| Compound | Symmetry | System | Functional | Remark | Result |
|---|---|---|---|---|---|
| Si<sub>0.125</sub>Ge<sub>0.78125</sub>Sn<sub>0.09375</sub>/ZnSe heterojunction, coherently strained to (001)-oriented GaAs | - | - | ML-HSE06+SOC | this method failed a lab check | valence band offset ΔE<sub>v</sub> (positive if lower in ZnSe) 1.61 eV |
| LiF(110) (rock salt structure)/Pb(111) interface | - | - | ML-r2SCAN+rVV10 | this method failed a lab check | separation work 0.32 J/m^2 |
| Tb2MoSi2 | C2/m | - | ML-r2SCAN | - | bulk modulus K 106 GPa |
| Mo<sub>3</sub>Sn<sub>3</sub>InLaO<sub>18</sub> | #62 | Zr atom occupying a La lattice site | ML-r2SCAN with HSE06 band edges | further charges may be stable | (+/0) level relative to the valence band maximum 3.61 eV |